Estimates for ideal, clean interfaces

compound & method & remark & interfacial work of separation [J/m²] \\
\hline
CsCl-type HoHg(100) on antiperovskite Na$_3$OCl(100) & ML-predicted r2SCAN+rVV10 & this method failed a lab check: work of separation & 2.02 \\
orthorhombic KNbO$_3$(100) on cubic CoO(100) & ML-predicted r2SCAN+rVV10 & - & 0.64 \\
marcasite-type CuSe$_2$(101) on tetragonal Rb$_2$CaH$_4$(001) & ML-predicted r2SCAN+rVV10 & this method failed a lab check: work of separation & 0.33 \\
orthorhombic RuB$_2$(110) on hexagonal YB$_2$(10$\bar{1}$1) & ML-predicted r2SCAN+rVV10 & - & 3.36 \\
cubic FeNi$_3$(111) on cubic YSb(100) & ML-predicted r2SCAN+rVV10 & - & 2.48 \\
bcc K(100) on bcc Mo(110) & ML-predicted r2SCAN+rVV10 & - & 1.02 \\
Au(001) on CdF2(111) (fluorite structure) & ML-predicted r2SCAN+rVV10 & this method failed a lab check: a work of adhesion's change between two substrates & 0.63 \\
hexagonal Ru(0001) on cubic Fe(111) & ML-predicted r2SCAN+rVV10 & - & 4.42 \\
orthorhombic TiSi(110) on cubic LaMg$_2$(110) & ML-predicted r2SCAN+rVV10 & - & 2.33 \\
film of Ce(111) on TaSi$_2$(10$\bar{1}$1) & ML-predicted r2SCAN+rVV10 & this method has passed no lab check, and failed one on pairs that react & 3.05 \\
Ga(010) on VB(111) (CrB structure) & ML-predicted r2SCAN+rVV10 & this method has passed no lab check, and failed one on pairs that react & 2.72 \\
Cmcm ScGe2(021) on Cmcm AgCuS(110) & ML-predicted r2SCAN+rVV10 & this method failed a lab check: work of separation & 1.42 \\
α-MoGe$_2$(101) on fcc Pt(111) & ML-predicted r2SCAN+rVV10 & - & 3.89 \\
tetragonal TaP(001) on C15 ScNi$_2$(111) & ML-predicted r2SCAN+rVV10 & - & 4.81 \\
P42/mnm IrO2(100) on Cmce P(010) & ML-predicted r2SCAN+rVV10 & this method failed a lab check: work of separation & 2.73 \\
P6/mmm LaZn5(10-10) on P-3m1 Li2CeP2(0001) & ML-predicted r2SCAN+rVV10 & this method failed a lab check: work of separation & 1.28 \\